We used a machine-learned model to estimate what the named method would give for every value below; these are not calculations or measurements. Some random noise has been added.

The ML-r2SCAN prediction for the segregation energy per dopant atom of substitutional Al at the interface that Si(001) forms with TiGa3 (remark: an idealized interface) is about -1.12 eV.
Property: interfacial segregation energy; system: one Sb atom in place of a host Si atom at the boundary between Si(110) and a film of ZrH (relaxed from COD 1540981) (remark: an idealized interface); ML-r2SCAN value: -1.0 eV.
ML-r2SCAN | a single Sb atom replacing Si at the buried interface of Ni2Si-covered SiGe(110) (remark: an idealized interface) | interfacial segregation energy (energy at the preferred interface site, taking the semiconductor interior as zero) | 0.0 eV
ML-HSE06 puts the binding energy (drop in energy from two distant neutral defects to one neutral pair) for a complex of a single Be atom replacing Si and the vanadium interstitial at nearest-neighbour separation in SiGe at 2.2 eV.
The predicted relaxed separation work for the Zn(0001)-on-CrB-type NbB(111) interface carrying 8.5e14 N atoms per square centimetre (remark: this method has passed no lab check, and failed one on pairs that react), using ML-r2SCAN+rVV10, is 0.9 J/m².
The ML-HSE06 prediction for the binding energy (neutral pair relative to its separate neutral parts, positive if bound) of interstitial Nb and Be at a site normally held by Si in adjacent positions in the Si (Fd-3m) lattice is 2.5 eV.
Entry for an empty O lattice site adjacent to interstitial B in cuprite Cu2O: ML-HSE06 pair binding energy (neutral charge states, negative if unbound) = 0.9 eV.
For a system consisting of a complex of substitutional Nb on the Y site and the Bi_O substitutional defect at nearest-neighbour separation in bixbyite Y2O3, the ML-HSE06 binding energy (drop in energy from two distant neutral defects to one neutral pair) is 3.5 eV.
In ML-HSE06, the neutral-interstitial binding energy associated with silicon containing interstitial Na attached to the vacancy-dopant cluster S2V is about 2.3 eV.
Our ML-HSE06 estimate of the neutral-pair binding energy for the 1NN complex of one Sb atom in place of a host O atom with a single Ga atom replacing Ge in quartz-type GeO2 is about 2.8 eV.
